crystal & symmetry & system & theory & result \\
\hline
tetragonal intermetallic Co3Pd & I4/mmm, tetragonal & (100) face & ML-RPBE & Ead of H using RPBE -0.32 eV \\
cubic SrVC2 (strontium vanadium carbide) & Fd-3m, cubic & (100) face & ML-BEEF-vdW, on RPBE's structures & energy of adsorption Ead of hydrogen at the BEEF-vdW level -0.76 eV \\
La6CuGa & I4/mmm & (112) surface & an ML model of the study of adsorption in HSE06+D4 (starting from r²SCAN's structures) & CO adsorption energy (HSE06+D4) -2.69 eV \\
hexagonal Nb2GeBe3 & P63/mmc, hexagonal & (10-10) face & ML-RPBE & Ead of S using RPBE -2.72 eV \\
hexagonal BiRh2Te2 (bismuth rhodium telluride) & P63/mmc, hexagonal & (10-10) face & an ML model of the study of adsorption in HSE06 (starting from r²SCAN's structures) & Ead of H using HSE06 -0.31 eV \\
tetragonal ScNi2P2 (scandium nickel phosphide) & P4/nmm, tetragonal & (001) face & ML-r²SCAN & DFT-r2SCAN adsorption energy of atomic oxygen -0.79 eV \\
trigonal La2CdPdO6 (lanthanum cadmium palladium oxide) & P-3c1, trigonal & (11-20) face & an ML model of the study of adsorption in HSE06+D4 (starting from r²SCAN's structures) & energy of adsorption of hydrogen from D4-corrected HSE06 -2.13 eV \\
orthorhombic intermetallic TaCoAu & Cmcm, orthorhombic & (021) face & ML-RPBE & OH adsorption energy (RPBE) -1.18 eV \\